Rough figures, taken from calculations and perturbed at random

Formula  Space group  System  Functional  Remark  Result
Al2O3  -  interstitial Li in charge state +1, θ-phase  approximate r2SCAN  -  diffusion barrier (along [0 1 0]) 0.3 eV
HfZrO4  -  mobile interstitial Zn in charge state +2, ordered ferroelectric  approximate HSE06  -  migration barrier (along [1 0 0]) 1.75 eV
bulk 2H-MoS2  -  O occupying one S site directly beside P substituting for S  approximate HSE06  -  binding energy for E_F pinned at the conduction band's bottom -0.01 eV
monoclinic HfO2  -  nearest-neighbor pair of a tantalum atom occupying a hafnium site and lutetium replacing a hafnium atom  approximate HSE06  -  binding energy evaluated at the host's own trapped hole's level 0.03 eV
4H-SiC  P63mc  carbon vacancy beside boron on the carbon site  approximate HSE06  -  energy released by the reaction B_C(-1) + v_C(+2) → B_C–v_C(+1) 1 eV
anatase TiO2  I41/amd  Nb on the Ti sublattice immediately neighbouring the O vacancy  approximate HSE06  -  binding energy, neutral complex from neutral partners -0.64 eV
monoclinic ZrO2  -  missing oxygen atom beside a carbon atom occupying an oxygen site  approximate HSE06  C_O–v_O(+8) is lower with its parts further apart; the host may rearrange around C_O–v_O(+8); C_O–v_O(+8) may not be converged; C_O(+6) may not be converged  binding energy (positive if they attract) (C_O(+6) + v_O(+2) → C_O–v_O(+8)) -2.06 eV
ZB GaAs  -  As monovacancy directly beside an extra H atom between lattice sites  approximate HSE06  v_As–H_i can rearrange into a lower defect  ε(+2/0) above the valence band maximum 0.78 eV
quartz (SiO2)  P3221  complex of substitutional Al on the Si sublattice and an extra, interstitial Cu atom  approximate HSE06  -  pair binding energy at total charge +1 2.84 eV
bulk hexagonal BN  -  C on N's site next to a vacancy of N  approximate HSE06  C_N–v_N(0) has rearranged away from the named sites  energy of the +1/0 transition above the valence band top 0.48 eV
silicon  -  Zn on the Si site beside In at a Si site  approximate HSE06  -  charge-conserving binding energy for In_Si(-1) + Zn_Si(0) → In_Si–Zn_Si(-1) 1.48 eV
diamond  -  nearest-neighbour pair of the V_C defect and O substituting for C  approximate HSE06  -  neutral binding energy 5.67 eV
bixbyite Sc2O3  -  Zr in place of one Sc atom  approximate HSE06  -  position of the +1/-1 level above the VBM 5.74 eV
hexagonal La2O3  -  Al on the La sublattice adjacent to an empty O lattice site  approximate HSE06  -  binding energy (positive if they attract) (Al_La(-1) + v_O(0) → Al_La–v_O(-1)) 0.18 eV
GeO2  P42/mnm  hafnium migration by the interstitial mechanism, rutile, charge +2  approximate HSE06  At the lowest form or the saddle a carrier is only weakly bound, and spreads over much of the supercell  hopping barrier for long-range diffusion (within the (0 0 1) plane) 2.96 eV
w-AlN  -  nearest-neighbour pair of an empty Al lattice site and Ca occupying one Al site  approximate HSE06  Ca_Al–v_Al(+1) can rearrange into a lower defect; the host may rearrange around Ca_Al–v_Al(+1); the host may rearrange around Ca_Al–v_Al(0); Ca_Al–v_Al can rearrange into a lower defect  transition level above valence band (+1/0) 1.54 eV
β-Si3N4  P63/m  nearest-neighbor pair of a H_i interstitial and magnesium on the silicon site  approximate HSE06  -  pair binding energy at total charge 0 1.04 eV
orthorhombic Si2N2O  -  F_O-V_Si complex  approximate HSE06  the host may rearrange around F_O–v_Si(+1); v_Si can rearrange into a lower defect  binding energy (positive if they attract) (F_O(+1) + v_Si(0) → F_O–v_Si(+1)) 3.37 eV
c-In2O3  -  vacancy left by a missing In atom in the first coordination shell of one Si atom in place of a host In atom  approximate HSE06  the host may rearrange around Si_In–v_In(+3); v_In(+2) can rearrange into a lower defect; the host may rearrange around v_In(+2)  binding energy when E_F lies at the host's own trapped hole's level 0.39 eV
zinc-blende GaP  -  Ga vacancy  approximate HSE06  v_Ga can rearrange into a lower defect  0/-1 level relative to the VBM 0.42 eV
InGaZnO4  P2/m  aluminum substituting for gallium next to substitutional nitrogen on the oxygen sublattice, an ordered alloy  approximate HSE06  -  transition level above valence band (+2/0) 0.69 eV
α-GaN  -  In_Ga-N_i pair  approximate HSE06  -  binding energy in the neutral charge state 0.07 eV
rock-salt MgO  -  Al occupying one Mg site with F at a site normally held by O as its nearest neighbour  approximate HSE06  -  binding energy at E_F = mid-gap -0.87 eV
AlAs  F-43m  Fe in interstitial configuration in charge state 0, zinc-blende, unpaired electrons: 2  approximate HSE06  -  activation energy for migration (in all three dimensions) 0.61 eV